Q: What does ML-r²SCAN give for a neutral Mo vacancy in TaMo2Ni2 (P4/mbm) (Mo-rich)?
A: The defect formation enthalpy ΔH$_f$ is 2.72 eV.

Task: estimate the ML-r2SCAN+rVV10 result for a neutral Mn-site vacancy in Bi$_2$MnTe$_4$ (No. 166) (under manganese-rich conditions).
Answer: defect formation enthalpy ΔH$_f$ 1.53 eV

Task: estimate the ML-r2SCAN+rVV10 result for a neutral Te vacancy in PrTiTe (P4/nmm) (Te-rich).
Answer: defect formation enthalpy ΔH$_f$ 4.59 eV

Task: estimate the ML-r²SCAN result for a neutral Ni-site vacancy in BaNiIn$_3$ (No. 107) (under nickel-rich conditions).
Answer: defect formation enthalpy ΔH$_f$ 0.48 eV

Task: estimate the ML-r²SCAN result for a neutral Te-site vacancy in HgLa$_2$Te$_4$ (No. 227) (under tellurium-rich conditions).
Answer: defect formation enthalpy ΔH$_f$ 1.72 eV

Q: What does ML-r²SCAN give for a neutral N-site vacancy in LaHfN$_2$ (No. 123) (under nitrogen-rich conditions)?
A: The defect formation enthalpy ΔH$_f$ is 3.65 eV.

Task: estimate the ML-r2SCAN+rVV10 result for a neutral Ga-site vacancy in ZnGa$_2$Se$_4$ (No. 82) (under gallium-rich conditions).
Answer: defect formation enthalpy ΔH$_f$ 4.14 eV

Q: What does ML-r²SCAN give for a neutral O-site vacancy in Ag$_2$TiO$_3$ (No. 12) (under oxygen-rich conditions)?
A: The defect formation enthalpy ΔH$_f$ is 2.97 eV.

Task: estimate the ML-r²SCAN result for a neutral O-site vacancy in CsAlW$_2$O$_8$ (No. 164) (under oxygen-rich conditions).
Answer: defect formation enthalpy ΔH$_f$ 5.51 eV

Q: What does ML-r²SCAN give for a neutral O vacancy in Ca4MnRe2O12 (R-3m) (O-rich)?
A: The defect formation enthalpy ΔH$_f$ is 3.77 eV.

Task: estimate the ML-r2SCAN+rVV10 result for a neutral Mg-site vacancy in BiMgTe (No. 166) (under magnesium-rich conditions).
Answer: defect formation enthalpy ΔH$_f$ 1.90 eV

Q: What does ML-r2SCAN+rVV10 give for a neutral Te-site vacancy in In$_2$Te$_5$ (No. 12) (under tellurium-rich conditions)?
A: The defect formation enthalpy ΔH$_f$ is 1.12 eV.

Q: What does ML-r²SCAN give for a V_Ba^0 center in barium hexafluorostannate (BaSnF6) (R-3) (Ba-rich conditions)?
A: The defect formation enthalpy ΔH$_f$ is 16.31 eV.

Task: estimate the ML-r²SCAN result for a neutral O-site vacancy in 6H-perovskite Ba$_3$CaIr$_2$O$_9$ (No. 194) (under oxygen-rich conditions).
Answer: defect formation enthalpy ΔH$_f$ 2.93 eV

Q: What does ML-r²SCAN give for a neutral Sn vacancy in Au4In2Sn (R-3m) (Sn-rich)?
A: The defect formation enthalpy ΔH$_f$ is 0.62 eV.

Task: estimate the ML-HSE06 result for a neutral S-site vacancy in Li$_2$CdSiS$_4$ (No. 31) (under sulfur-rich conditions).
Answer: defect formation enthalpy ΔH$_f$ 3.05 eV

Q: What does ML-r²SCAN give for a neutral O-site vacancy in La$_4$Ti$_5$C$_4$O$_{22}$ (No. 12) (under oxygen-rich conditions)?
A: The defect formation enthalpy ΔH$_f$ is 4.52 eV.

Q: What does ML-r²SCAN give for a neutral B vacancy in HoVB4 (Pbam) (B-rich)?
A: The defect formation enthalpy ΔH$_f$ is 3.09 eV.

Q: What does ML-r²SCAN give for a neutral Mo-site vacancy in Mo$_3$In$_8$ (No. 12) (under molybdenum-rich conditions)?
A: The defect formation enthalpy ΔH$_f$ is 0.66 eV.

Task: estimate the ML-r²SCAN result for a neutral O-site vacancy in Mg$_3$B$_{14}$O$_{24}$ (No. 8) (under oxygen-rich conditions).
Answer: defect formation enthalpy ΔH$_f$ 6.02 eV

Q: What does ML-r²SCAN give for a neutral O vacancy in La6WO12 (R-3) (O-rich)?
A: The defect formation enthalpy ΔH$_f$ is 6.01 eV.

Q: What does ML-r²SCAN give for a neutral N-site vacancy in LiZr$_2$N$_3$ (No. 63) (under nitrogen-rich conditions)?
A: The defect formation enthalpy ΔH$_f$ is 2.61 eV.

Q: What does ML-r²SCAN give for a neutral Ti vacancy in Ti2Cr4Ge3C3 (C2/c) (Ti-rich)?
A: The defect formation enthalpy ΔH$_f$ is 3.82 eV.

Q: What does ML-r²SCAN give for a neutral Pd vacancy in Sc3In5Pd3 (Pmc21) (Pd-rich)?
A: The defect formation enthalpy ΔH$_f$ is 1.74 eV.

Q: What does ML-r²SCAN give for a neutral N vacancy in LiP4N7 (Pmn21) (N-rich)?
A: The defect formation enthalpy ΔH$_f$ is 3.01 eV.

Task: estimate the ML-r2SCAN+U result for a neutral Sr-site vacancy in Sr$_3$Ni$_2$O$_6$ (No. 167) (under strontium-rich conditions).
Answer: defect formation enthalpy ΔH$_f$ 8.58 eV

Task: estimate the ML-r²SCAN result for a neutral Te-site vacancy in CuRuTeO$_6$ (No. 15) (under tellurium-rich conditions).
Answer: defect formation enthalpy ΔH$_f$ 5.10 eV

Q: What does ML-r²SCAN give for a neutral Mo-site vacancy in Nb$_7$Mo$_5$ (No. 194) (under molybdenum-rich conditions)?
A: The defect formation enthalpy ΔH$_f$ is 3.29 eV.

Task: estimate the ML-r²SCAN result for a neutral P-site vacancy in Mg$_2$AsP$_3$ (No. 36) (under phosphorus-rich conditions).
Answer: defect formation enthalpy ΔH$_f$ 1.91 eV

Task: estimate the ML-r²SCAN result for a neutral Ti-site vacancy in Ti$_2$Al (No. 58) (under titanium-rich conditions).
Answer: defect formation enthalpy ΔH$_f$ 2.30 eV

Q: What does ML-r²SCAN give for a neutral Ga-site vacancy in La$_2$Y$_4$Al$_3$Ga$_7$Pd$_8$ (No. 1) (under gallium-rich conditions)?
A: The defect formation enthalpy ΔH$_f$ is 1.78 eV.

Q: What does ML-r²SCAN give for a neutral Zn vacancy in CoAuZn5 (P4/mmm) (Zn-rich conditions)?
A: The defect formation enthalpy ΔH$_f$ is 0.75 eV.